Estimated by a model fitted to DFT

formula & method & remark & result \\
\hline
R-3 CaSnF6(01-12) on Pnma SrZnO2(001) & ML-r2SCAN+rVV10 & - & work of separation per unit area 1.35 J m⁻² \\
Cmcm YSi(001) on R-3m KPrTe2(0001) & ML-r2SCAN+rVV10 & this method failed a lab check: work of separation & work of separation per unit area 0.34 J m⁻² \\
RbLaS2(10-11) [R-3m] on a TmOI(001) [P4/nmm] substrate & ML-r2SCAN+rVV10 & - & work of separation per unit area 0.17 J m⁻² \\
P-62m SrAs(10-10) on P63/mmc LaSeF(10-10) & ML-r2SCAN+rVV10 & - & work of separation per unit area 1.06 J m⁻² \\
R-3c Ga2O3(01-12) on Fm-3m Cs2PtCl6(100) & ML-r2SCAN+rVV10 & - & work of separation per unit area 0.26 J m⁻² \\
4H SiC(10-10) with an Im-3m Ta(110) overlayer & ML-r2SCAN+rVV10 & this method failed a lab check: work of separation & work of separation per unit area 3.91 J m⁻² \\
film of Cd(0001) on B-terminated TaB$_{2}$(0001) & ML-r2SCAN+rVV10 & this method has passed no lab check, and failed one on pairs that react & interface separation energy 1.49 J m⁻² \\
P63/mmc Ti2GaC(0001) on I4/mcm Ir3Si(101) & ML-r2SCAN+rVV10 & - & work of separation per unit area 6.21 J m⁻² \\
Pnma SrIn$_{2}$O$_{4}$(001) with an Im-3m Fe(110) overlayer & ML-r2SCAN+rVV10 & this method failed a lab check: work of separation & work of separation per unit area 1.81 J m⁻² \\
Fd-3m YRh$_{2}$(110) with a Fm-3m Au(100) overlayer & ML-r2SCAN+rVV10 & - & work of separation per unit area 3.28 J m⁻² \\
film of CuZn(110) on Mg-terminated MgB$_{2}$(0001) & ML-r2SCAN+rVV10 & this method has passed no lab check, and failed one on pairs that react & interface separation energy 2.43 J m⁻² \\
Pm-3m VIr$_{3}$(110) with a Fm-3m Rh(111) overlayer & ML-r2SCAN+rVV10 & - & work of separation per unit area 5.03 J m⁻² \\